Estimates, from a fitted model

For each compound: ML-estimated band gap E_g [eV]; ML-estimated melting temperature T_m [K]
Zn0.99Cu1.96Si0.74Ge0.28Te0.05Se3.95: 1.82 1203
ClF₅C₅Br₂.₈₅Co₀.₁₅: 2.78 337
Sr₂NiAs₂O₈ (P2₁/c): 3.82 1682
Sr₀.₀₃Ba₀.₉₇V₂SeO₈: 2.33 1102
Cs₀.₆K₁.₄CuO₂: 1.57 1092
AgMg2GaS2Se2: 2.77 1299
NaEr0.7Ho0.3S2: 3.82 1846
EuBa₂As₂: 0.92 1635
LuV0.99Ti0.01O4: 3.74 2043
Cs₂Ti₃La₂O₁₀: 3.49 1736
CsHgBr₀.₉₈Cl₂.₀₂: 2.90 674
Ba₂PdO₄: 1.26 1626
CaMg₂P₂: 2.15 1801
KRh0.73W1.27O6: 1.83 1204
CuHg₂In₀.₉₄Cr₀.₀₆S₄ (Pmn2₁): 0.91 1123
Fe₃S₂Se₈Tl₃Zn₄: 1.25 1074